{"compound": "PbC4O4", "space_group": "I41/amd", "system": "N on O's site", "method": "ML-r2SCAN with HSE06 band edges", "remark": "further charges may be stable", "acceptor ionization energy (1−/0) [eV]": 1.42}